- Zn19Ga30CoAs (Pmma): ML-r2SCAN meta-GGA E 78 GPa